Compound  Space group  System  Theory  Remark  Result
Ni2Zn3Si  Fd-3m  -  ML-DFT-r2SCAN  -  Drude plasma frequency 4.59 eV
monoclinic Ta2O5 (100)/cubic NaCl (100) heterojunction, coincidence cell 2  -  -  ML-r2SCAN+rVV10 with HSE06 band edges  -  valence band offset E_v(film) − E_v(substrate) -0.50 eV
In2CdAg2S5  P-421m  cadmium antisite on the indium site  ML-DFT-HSE06  further charges may be stable  (0/-) CTL above the VBM 0.09 eV
junction between Al0.4375Ga0.5625P0.6875Sb0.3125 and AlxGa1−xP (x = 0.5) on GaAs(001)  -  -  ML-HSE06 + spin-orbit coupling  this method failed a lab check  valence band offset E_v(first layer) − E_v(second layer) 0.60 eV
HgSb2O6  P-31m  -  ML-DFT-r2SCAN  -  ion-clamped dielectric constant (r²SCAN) 4.42
ZnAu2CuAl2Sc2  P-4m2  -  ML-DFT-r2SCAN  -  Drude plasma frequency 4.85 eV
tantalum(IV) telluride  C2/m  neutral tantalum monovacancy, Ta-rich  ML-r2SCAN+rVV10  -  E_f 2.67 eV
Bi2Na8Se  Immm  -  ML-DFT-HSE06  -  estimated E_gap 0.43 eV
Ra2ErO3Cl  P4/nmm  -  ML-DFT-HSE06  4f levels left out  estimated E_gap 4.84 eV
GaRbBr3  P63/mmc  -  ML-DFT-HSE06  -  estimated E_gap 3.41 eV
LiCa2Ti3CrO10  I-4m2  -  ML-r2SCAN+rVV10  -  m_h* 7.4 m_e
amorphous GeAsTeS (atomic ratio Ge:As:Te:S = 14:9:31:46)  -  -  ML-r2SCAN+D3  a learned potential made the glass  formation energy -0.07 eV/atom
CuBH12C12N8  P-1  nitrogen interstitial  ML-DFT-HSE06  further charges may be stable  (0/-) CTL above the VBM 2.14 eV
amorphous Zr2B3  -  -  ML-DFT-r2SCAN  a learned potential made the glass  formation energy -0.55 eV/atom
Ta3Si2  P4/mbm  -  ML-DFT-r2SCAN  -  estimated E_gap 0.00 eV
HfIn4Se8  R3m  -  ML-DD-RSH-CAM with spin-orbit coupling  -  estimated E_gap 1.17 eV